These calculated values have been blurred a little, so none is exact

- m-hafnium oxide, N at the O position next to Nb at the Hf position (N_O–Nb_Hf): approximate HSE06 E_b (> 0 is attractive) for N_O•• + Nb_Hf• → (N_O–Nb_Hf)••• -0.12 eV